Predictions of a model fitted to DFT for possibly hypothetical materials (not first-principles results)

With ML-r2SCAN+rVV10, we obtain for two-layer Co2PTe2 (remark: this method failed a lab check) a separation work of 0.399 J/m2.
Calculations on Ti8ON7 (space group Fm-3m) with ML-r²SCAN (remark: without LO-TO splitting) yield a highest Γ-point phonon frequency of 637 1/cm.